Task: estimate the ML-r2SCAN+rVV10 result for Ru₅NdNi₆ (C2/m).
Answer: figure of merit ρλ along the optimal transport axis 10.3 ×10⁻¹⁶ Ω m²

Q: What does ML-r2SCAN+rVV10 give for AuTe2Se (I4mm)?
A: The figure of merit ρλ along the optimal transport axis is 10.5 ×10⁻¹⁶ Ω m².

Q: What does ML-r²SCAN give for CaAuIn₄ (P4/mmm)?
A: The figure of merit ρλ along the optimal transport axis is 14.8 ×10⁻¹⁶ Ω m².

Task: estimate the ML-r²SCAN result for TaNb3Mo8 (Immm).
Answer: figure of merit ρλ along the optimal transport axis 8.5 ×10⁻¹⁶ Ω m²

Q: What does ML-r2SCAN+rVV10 give for Ca₃Sb₄ (Fdd2)?
A: The figure of merit ρλ along the optimal transport axis is 56.1 ×10⁻¹⁶ Ω m².

Q: What does ML-r²SCAN give for Cr₄Rh₃Ru₂ (C2/m)?
A: The figure of merit ρλ along the optimal transport axis is 10.6 ×10⁻¹⁶ Ω m².

Q: What does ML-r²SCAN give for HfAu₆In (C2/m)?
A: The figure of merit ρλ along the optimal transport axis is 17.2 ×10⁻¹⁶ Ω m².

Task: estimate the ML-r²SCAN result for BaNi₂Ru (Pmmn).
Answer: figure of merit ρλ along the optimal transport axis 18.6 ×10⁻¹⁶ Ω m²

Q: What does ML-r²SCAN give for Ca₁₂Fe₅In (Immm)?
A: The figure of merit ρλ along the optimal transport axis is 34.3 ×10⁻¹⁶ Ω m².

Q: What does ML-r²SCAN give for Co5ZnIr6 (Immm)?
A: The figure of merit ρλ along the optimal transport axis is 9.4 ×10⁻¹⁶ Ω m².

Task: estimate the ML-r²SCAN result for BaPdPt₁₁ (C2/m).
Answer: figure of merit ρλ along the optimal transport axis 9.5 ×10⁻¹⁶ Ω m²

Q: What does ML-r²SCAN give for Ca₄RhAu (P4/mmm)?
A: The figure of merit ρλ along the optimal transport axis is 39.7 ×10⁻¹⁶ Ω m².

Task: estimate the ML-r²SCAN result for ScNi₉Zn₂ (P4/mmm).
Answer: figure of merit ρλ along the optimal transport axis 11.3 ×10⁻¹⁶ Ω m²

Task: estimate the ML-r²SCAN result for Hf₂GaTe (C2/m).
Answer: figure of merit ρλ along the optimal transport axis 17.9 ×10⁻¹⁶ Ω m²

Task: estimate the ML-r²SCAN result for Pd₃Cu₁₂Au (P4/mmm).
Answer: figure of merit ρλ along the optimal transport axis 10.0 ×10⁻¹⁶ Ω m²

Q: What does ML-r²SCAN give for Mg₂CoIrP₂ (Ibam)?
A: The figure of merit ρλ along the optimal transport axis is 25.1 ×10⁻¹⁶ Ω m².

Task: estimate the ML-r²SCAN result for Ca₃Mg₂₁Tl₄Zn₄₉ (Pc).
Answer: figure of merit ρλ along the optimal transport axis 15.9 ×10⁻¹⁶ Ω m²

Task: estimate the ML-r²SCAN result for Ba₂Ti₁₀Al₈Ga₃ (P6̄2m).
Answer: figure of merit ρλ along the optimal transport axis 19.9 ×10⁻¹⁶ Ω m²

Task: estimate the ML-r²SCAN result for Lu₅Ga₄ (C2/m).
Answer: figure of merit ρλ along the optimal transport axis 22.8 ×10⁻¹⁶ Ω m²

Q: What does ML-r²SCAN give for Zr3In3HC2 (P-3m1)?
A: The figure of merit ρλ along the optimal transport axis is 14.1 ×10⁻¹⁶ Ω m².

Q: What does ML-r²SCAN give for VSPt₄ (P4/mmm)?
A: The figure of merit ρλ along the optimal transport axis is 9.5 ×10⁻¹⁶ Ω m².

Task: estimate the ML-r²SCAN result for NaMn15Tc3As14 (P-1).
Answer: figure of merit ρλ along the optimal transport axis 35.6 ×10⁻¹⁶ Ω m²

Task: estimate the ML-r²SCAN result for Sr₃Ni₄Si₄ (Immm).
Answer: figure of merit ρλ along the optimal transport axis 11.2 ×10⁻¹⁶ Ω m²

Q: What does ML-r²SCAN give for Ta2FeRh (Cm)?
A: The figure of merit ρλ along the optimal transport axis is 12.3 ×10⁻¹⁶ Ω m².